A fitted model's guesses for possibly hypothetical materials

the interface of In0.375Ga0.625As0.875Sb0.125 with AlxGa1−xP (x = 0.5), (001) orientation, at the in-plane lattice constant of GaAs was studied in ML-HSE06+SOC (remark: this method failed a lab check), where its hole barrier from the first layer into the second equals 0.97 eV.

Within ML-DFT (r2SCAN), Ba3Ga2Sn2 (Immm, #71) is found to have a bulk modulus of 33.9 GPa.